Machine-learning estimates, not calculations

Crystal  Space group  Case  Theory  Result
monoclinic HfO2  No. 14  Nb_Hf–Li_i center  ML-predicted HSE06  association energy (Nb_Hf[−] + Li_i[−] → (Nb_Hf–Li_i)[2−], positive means attraction) 0.12 eV
wurtzite AlN  P63mc  Nb on Al's site next to Si on Al's site  estimated HSE06  association energy (Nb_Al[0] + Si_Al[+] → (Nb_Al–Si_Al)[+], positive means attraction) 0.19 eV
hafnon (HfSiO4)  -  Cu_Hf–In_Hf center  estimated HSE06  association energy (Cu_Hf[+] + In_Hf[−] → (Cu_Hf–In_Hf)[0], positive means attraction) 0.61 eV
tungstenite (WS2)  No. 194  As_W–Ba_W center  estimated HSE06  association energy (As_W[0] + Ba_W[0] → (As_W–Ba_W)[0], positive means attraction) 0.88 eV
alpha-quartz SiO2  P3221  interstitial Li next to interstitial vanadium (V, which isn't a vacancy)  ML-estimated HSE06  association energy (Li_i[+] + vanadium_i[−] → (Li_i–vanadium_i)[0], positive means attraction) 2.13 eV
4H-SiC  P63mc  Ag on C's site next to Al on Si's site  ML-estimated HSE06  association energy (neutral pair from neutral constituents, positive means attraction) 1.95 eV
c-In2O3  -  Ca_In–In_O center  ML-predicted HSE06  association energy (Ca_In[−] + In_O[5+] → (Ca_In–In_O)[4+], positive means attraction) 3.1 eV
β-Si3N4  -  Na_Si–Sn_Si center  ML-HSE06  association energy (EF at the CBM, positive means attraction) -2.98 eV
cubic MgO  No. 225  B_Mg–Cr_i center  estimated HSE06  association energy (neutral pair from neutral constituents, positive means attraction) 2.47 eV
cubic Y2O3  No. 206  Ge_Y–Ti_Y center  estimated HSE06  association energy (Ge_Y[+] + Ti_Y[2+] → (Ge_Y–Ti_Y)[3+], positive means attraction) 0.21 eV
monoclinic InGaZnO4  No. 10  Ca_In–Na_i center, compositionally ordered alloy  ML-HSE06  association energy (neutral pair from neutral constituents, positive means attraction) 3.04 eV
monoclinic Ga2O3  -  V_Ga–Cr_i center  ML-estimated HSE06  association energy (V_Ga[+] + Cr_i[2+] → (V_Ga–Cr_i)[3+], positive means attraction) 3.18 eV